Estimates for ideal, clean interfaces

Formula & Method & Remark & Work of separation W_sep [J/m^2] \\
\hline
thortveitite-type In2Si2O7(010)/tetragonal Ba2ZnN2(110) interface & ML-r2SCAN+rVV10 & - & 2 \\
tetragonal PrOI(001)/tetragonal ZnGeAs2(100) interface & ML-r2SCAN+rVV10 & - & 0.2 \\
cubic RbAu(110)/tetragonal ZnGa2Te4(100) interface & ML-r2SCAN+rVV10 & - & 0.4 \\
WC-type MoP(10-11)/orthorhombic ScSi(111) interface & ML-r2SCAN+rVV10 & - & 3.2 \\
cubic Sr3SnO(100)/cubic TiRu(111) interface & ML-r2SCAN+rVV10 & - & 2.5 \\
tetragonal FeF2(110)/cubic BP(100) interface & ML-r2SCAN+rVV10 & - & 1.2 \\
hexagonal Re(0001)/tetragonal Nb3Si2(100) interface & ML-r2SCAN+rVV10 & - & 4.3 \\
D03 Fe3Al(110)/tetragonal ZrAl3(101) interface & ML-r2SCAN+rVV10 & - & 3.2 \\
hexagonal ScB2(10-11)/L12 Ni3Si(100) interface & ML-r2SCAN+rVV10 & - & 4.5 \\
Fm-3m Co2MnGa(111) on P4/mmm NbRu(101) & ML-r2SCAN+rVV10 & - & 4.7 \\
Pm-3m Ti3AlN(110) on P42/nmc HfO2(100) & ML-r2SCAN+rVV10 & this method failed a lab check: work of separation & 2.6 \\
P63/mmc Ti(0001) on P63/mmc Sr(0001) & ML-r2SCAN+rVV10 & - & 1.9 \\
Im-3m Fe(110) on I-42d CuInSe2(101) & ML-r2SCAN+rVV10 & this method failed a lab check: work of separation & 1.9 \\
cubic Mo3Ga(110)/orthorhombic Pt3Ge2(100) interface & ML-r2SCAN+rVV10 & - & 4.3 \\
rock-salt MgO(100)/rhombohedral NaHoS2(10-14) interface & ML-r2SCAN+rVV10 & - & 0.5 \\
cubic Fe3O4(100)/sulvanite-type Cu3TaTe4(100) interface & ML-r2SCAN+rVV10 & this method failed a lab check: work of separation & 0.8 \\
Im-3m K(100) on I4/m Hf5Te4(110) & ML-r2SCAN+rVV10 & - & 0.4 \\
Ni(111) on top of B-terminated aluminium diboride-type ZrB2(0001) & ML-r2SCAN+rVV10 & this method has passed no lab check, and failed one on pairs that react & 5.4 \\
rock-salt HgPo(100)/cubic CsF(100) interface & ML-r2SCAN+rVV10 & this method failed a lab check: work of separation & 0.3 \\
orthorhombic Pd2B(110)/hexagonal ZnO(10-10) interface & ML-r2SCAN+rVV10 & this method failed a lab check: work of separation & 1.4 \\
orthorhombic PdSe2(001)/tetragonal Ba3TiS5(001) interface & ML-r2SCAN+rVV10 & - & 0.7 \\
CdSb-type ZnAs(010)/trigonal BaMg2Bi2(10-11) interface & ML-r2SCAN+rVV10 & - & 0.8 \\
P63/mmc Hf(0001) on Pm-3n Nb3Te(111) & ML-r2SCAN+rVV10 & - & 3.7 \\
trigonal PtSe2(0001)/monoclinic MoO2(10-1) interface & ML-r2SCAN+rVV10 & - & 0.3 \\
P6/mmm SrPd5(0001) on P6/mmm ThNi2(0001) & ML-r2SCAN+rVV10 & - & 4.1 \\
tetragonal PdS(001)/tetragonal FeF2(110) interface & ML-r2SCAN+rVV10 & - & 0.6 \\
fcc Pb(111)/tetragonal SrAu2O4(112) interface & ML-r2SCAN+rVV10 & this method failed a lab check: work of separation & 2.1 \\
Fm-3m KF(100) on Pnnm RuAs2(010) & ML-r2SCAN+rVV10 & - & 0.2 \\
cubic V3Ge(110)/hexagonal Hf5Si3(10-10) interface & ML-r2SCAN+rVV10 & - & 4.6 \\
tetragonal TaMoN(001)/rhombohedral Zr3O(11-23) interface & ML-r2SCAN+rVV10 & - & 3.1 \\
fluorite-type PtIn2(111)/fluorite-type NiSi2(110) interface & ML-r2SCAN+rVV10 & - & 1.4 \\
tetragonal Sn(101)/tetragonal MnGa(001) interface & ML-r2SCAN+rVV10 & - & 2.5 \\